ML-r²SCAN predicts that Sc4MnAg3 (P4/mmm) has a solar energy absorption of an opaque layer of 41 %. ML-r²SCAN predicts that Mg₂Zn₃Y (#12) has a solar energy absorption of an opaque layer of 33 %. ML-r²SCAN predicts that Pd₃Si (#221) has a solar energy absorption of an opaque layer of 37 %. ML-r²SCAN predicts that BiPtO3 (P-6) has a solar energy absorption of an opaque layer of 68 %.